Surrogate-model predictions

Within estimated HSE06, the H_i-Y_Al associate in θ-aluminum(III) oxide (space group C2/m) is found to have a complex binding energy (Y_Al^0 + H_i^+ ⇌ (Y_Al-H_i)^+, isolated defects minus complex) of 0.26 eV.

C on Be's site next to C on O's site in wurtzite BeO (space group P63mc) was studied in surrogate HSE06, where its complex binding energy (neutral defects, isolated defects minus complex) equals 7.85 eV.

Within estimated HSE06, the Li_i-Be_i associate in β-trisilicon tetranitride is found to have a complex binding energy (Be_i^0 + Li_i^- ⇌ (Be_i-Li_i)^-, isolated defects minus complex) of 1.4 eV.

Y on Hf's site next to interstitial O in monoclinic HfO2 (space group P21/c) was studied in ML-predicted HSE06, where its complex binding energy (Y_Hf^- + O_i^2+ ⇌ (Y_Hf-O_i)^+, isolated defects minus complex) equals 0.94 eV.

The C_B-As_N associate in h-boron nitride (space group P6_3/mmc) was studied in ML-estimated HSE06, where its complex binding energy (neutral defects, isolated defects minus complex) equals 1.47 eV.

The Ta_Zr-Nb_Zr associate in monoclinic zirconium(IV) oxide (space group P2_1/c) was studied in surrogate HSE06, where its complex binding energy (neutral defects, isolated defects minus complex) equals 0.39 eV.

Within estimated HSE06, the Ba_Mg-As_O associate in MgO (magnesium monoxide) is found to have a complex binding energy (As_O^2+ + Ba_Mg^0 ⇌ (As_O-Ba_Mg)^2+, isolated defects minus complex) of 1.02 eV.

Within ML-estimated HSE06, Na on Sc's site next to interstitial F in cubic Sc2O3 (space group Ia-3) is found to have a complex binding energy (Na_Sc^2- + F_i^0 ⇌ (Na_Sc-F_i)^2-, isolated defects minus complex) of 0.64 eV.

Within ML-estimated HSE06, vanadium at an interstitial site paired with Al substituting for Si in 4H-carborundum is found to have a complex binding energy (Al_Si^- + vanadium_i^3+ ⇌ (Al_Si-vanadium_i)^2+, isolated defects minus complex) of 1.85 eV.

Mg on In's site next to Y on In's site in bixbyite In2O3 (space group Ia-3) was studied in ML-predicted HSE06, where its complex binding energy (Mg_In^0 + Y_In^0 ⇌ (Mg_In-Y_In)^0, isolated defects minus complex) equals 0.1 eV.

The P_Si-Ga_Si associate in Si (elemental silicon) was studied in ML-predicted HSE06, where its complex binding energy (Ga_Si^- + P_Si^+ ⇌ (Ga_Si-P_Si)^0, isolated defects minus complex) equals 0.78 eV.

The S_N-Br_N associate in GaN (gallium mononitride) was studied in ML-HSE06, where its complex binding energy (Fermi energy at the valence band edge, isolated defects minus complex) equals -0.8 eV.

F on O's site next to interstitial N in alpha-quartz GeO2 (space group P3121) was studied in surrogate HSE06, where its complex binding energy (F_O^+ + N_i^+ ⇌ (F_O-N_i)^2+, isolated defects minus complex) equals -0.38 eV.

Within ML-HSE06, the Si_Ga-Sc_Ga associate in GaP (gallium monophosphide) is found to have a complex binding energy (Sc_Ga^0 + Si_Ga^+ ⇌ (Sc_Ga-Si_Ga)^+, isolated defects minus complex) of 0.05 eV.

Within ML-estimated HSE06, Hf on Si's site next to Si on O's site in α-quartz SiO2 (space group P3221) is found to have a complex binding energy (Hf_Si^0 + Si_O^3+ ⇌ (Hf_Si-Si_O)^3+, isolated defects minus complex) of 2.59 eV.

The S_O-C_Ga associate in β-gallium sesquioxide was studied in estimated HSE06, where its complex binding energy (C_Ga^+ + S_O^2+ ⇌ (C_Ga-S_O)^3+, isolated defects minus complex) equals 0.94 eV.